Rough figures, taken from calculations and perturbed at random

tetragonal rutile SnO₂, F_{O}–V_{O} pair by approximate HSE06 -> binding energy (positive if they attract) (F_O(+1) + v_O(+2) → F_O–v_O(+3)) -0.56 eV
sapphire (Al₂O₃), C_{Al}–Y_{Al} pair by approximate HSE06 -> binding energy (positive if they attract) (C_Al(+2) + Y_Al(0) → C_Al–Y_Al(+2)) 0.94 eV
zinc-blende ZnS in F4̄3m, #216, V_{Zn}–V_{Zn} pair by approximate HSE06 (remark: v_Zn–v_Zn(0) can rearrange into a lower defect; v_Zn–v_Zn can rearrange into a lower defect) -> binding energy (positive if they attract) (between neutral defects) 1.49 eV
HfO₂ in Pca2₁, #29, N_{O}–V_{O} pair by approximate HSE06 (remark: N_O–v_O(+6) may not be converged; a level of N_O–v_O may be missing) -> binding energy (positive if they attract) (N_O(+4) + v_O(+2) → N_O–v_O(+6)) -0.46 eV
A-type La₂O₃, Zr_{La}–V_{O} pair by approximate HSE06 -> binding energy (positive if they attract) (Zr_La(-1) + v_O(-2) → Zr_La–v_O(-3)) 0.53 eV
HfZrO₄ in Pc, #7, La_{Zr}–W_{Hf} pair, alloy with ordered site occupancy by approximate HSE06 (remark: some electrons of La_Zr–W_Hf(-5) may be the host's own; La_Zr–W_Hf(-5) may not be converged; some electrons of W_Hf(-4) may be the host's own) -> binding energy (positive if they attract) (La_Zr(-1) + W_Hf(-4) → La_Zr–W_Hf(-5)) -0.38 eV
monoclinic ZrO₂ in P2₁/c, #14, Al_{Zr}–Sr_{Zr} pair by approximate HSE06 (remark: the host may rearrange around Al_Zr–Sr_Zr(-1); the host may rearrange around Sr_Zr(0)) -> binding energy (positive if they attract) (Al_Zr(-1) + Sr_Zr(0) → Al_Zr–Sr_Zr(-1)) 1.95 eV
4H-SiC, N_{C}–Nᵢ pair by approximate HSE06 (remark: N_i can rearrange into a lower defect) -> binding energy (positive if they attract) (Fermi level at the valence band's top) -0.3 eV
2H-MoS₂ in P6₃/mmc, #194, O_{S}–Ti_{Mo} pair by approximate HSE06 -> binding energy (positive if they attract) (between neutral defects) 0.7 eV
rhombohedral perovskite LaAlO₃, Ca_{La}–V_{La} pair by approximate HSE06 (remark: the host may rearrange around Ca_La–v_La(+1); a lower state of Ca_La–v_La(+1) may be missing) -> binding energy (positive if they attract) (Fermi level at the valence band's top) 1.44 eV
Si₂N₂O in Cmc2₁, #36, B_{Si}–P_{Si} pair by approximate HSE06 -> binding energy (positive if they attract) (Fermi level at mid-gap) 0.63 eV
diamond cubic Si, Sn_{Si}–Feᵢ pair by approximate HSE06 -> binding energy (positive if they attract) (Sn_Si(0) + Fe_i(0) → Sn_Si–Fe_i(0)) 0.1 eV
zinc-blende InP in F-43m, C on P's site next to Se on P's site by approximate HSE06 -> binding energy (positive if they attract) (C_P(-1) + Se_P(+1) → C_P–Se_P(0)) 0.87 eV
cubic Y₂O₃ in Ia3̄, #206, Si_{Y}–V_{Y} pair by approximate HSE06 -> binding energy (positive if they attract) (Fermi level at mid-gap) 1.41 eV
beta-Ga2O3 in C2/m, Ca on Ga's site next to Ge on Ga's site by approximate HSE06 -> binding energy (positive if they attract) (between neutral defects) 3.7 eV
MgO in Fm-3m, Al on Mg's site next to a vacancy of Mg by approximate HSE06 -> binding energy (positive if they attract) (between neutral defects) 6.65 eV
wurtzite AlN in P63mc, Be on Al's site next to Ge on Al's site by approximate HSE06 -> binding energy (positive if they attract) (Be_Al(-1) + Ge_Al(-1) → Be_Al–Ge_Al(-2)) -0.34 eV
wurtzite GaN, As_{N}–Beᵢ pair by approximate HSE06 -> binding energy (positive if they attract) (As_N(0) + Be_i(+2) → As_N–Be_i(+2)) 0 eV
bixbyite In₂O₃ in Ia3̄, #206, W_{In}–Hᵢ pair by approximate HSE06 -> binding energy (positive if they attract) (Fermi level at the conduction band's bottom) -0.32 eV
Cu2O in Pn-3m, Zn on Cu's site next to a vacancy of O by approximate HSE06 -> binding energy (positive if they attract) (between neutral defects) 0.53 eV
zinc-blende SiGe, V_{Si}–Hᵢ pair, alloy with ordered site occupancy by approximate HSE06 -> binding energy (positive if they attract) (Fermi level at the conduction band's bottom) 1.17 eV
alpha-Ge, V_{Ge}–V_{Ge} pair by approximate HSE06 -> binding energy (positive if they attract) (v_Ge(-2) + v_Ge(-2) → v_Ge–v_Ge(-4)) 0.92 eV
α-quartz GeO₂, N_{O}–Y_{Ge} pair by approximate HSE06 (remark: N_O–Y_Ge can rearrange into a lower defect; the host may rearrange around N_O–Y_Ge(+2); the host may rearrange around N_O(+2); Y_Ge can rearrange into a lower defect) -> binding energy (positive if they attract) (N_O(+2) + Y_Ge(0) → N_O–Y_Ge(+2)) 3.06 eV
B4 ZnO, Mg_{Zn}–Si_{Zn} pair by approximate HSE06 -> binding energy (positive if they attract) (between neutral defects) -0.21 eV
InGaZnO4 in P2/m, Zn on Ga's site next to a vacancy of Ga, an ordered alloy by approximate HSE06 (remark: the host may rearrange around Zn_Ga–v_Ga(+2); Zn_Ga–v_Ga(+2) has rearranged away from the named sites; the host may rearrange around v_Ga(0); v_Ga can rearrange into a lower defect) -> binding energy (positive if they attract) (Zn_Ga(+1) + v_Ga(0) + h⁺ → Zn_Ga–v_Ga(+2)) 1.96 eV
2H-WSe₂, N_{Se}–Ta_{W} pair by approximate HSE06 -> binding energy (positive if they attract) (N_Se(-1) + Ta_W(-1) → N_Se–Ta_W(-2)) -0.62 eV
β-Si₃N₄, Mg_{Si}–Mg_{Si} pair by approximate HSE06 (remark: the host may rearrange around Mg_Si–Mg_Si(0)) -> binding energy (positive if they attract) (between neutral defects) 1.42 eV
zinc-blende GaAs, B_{Ga}–V_{Ga} pair by approximate HSE06 (remark: B_Ga–v_Ga can rearrange into a lower defect; v_Ga can rearrange into a lower defect) -> binding energy (positive if they attract) (B_Ga(0) + v_Ga(0) → B_Ga–v_Ga(0)) -0.12 eV
wurtzite BeO in P63mc, F on O's site next to a vacancy of O by approximate HSE06 -> binding energy (positive if they attract) (F_O(+1) + v_O(0) → F_O–v_O(+1)) -0.14 eV
alpha-CaF₂, La_{Ca}–O_{F} pair by approximate HSE06 -> binding energy (positive if they attract) (between neutral defects) 5.76 eV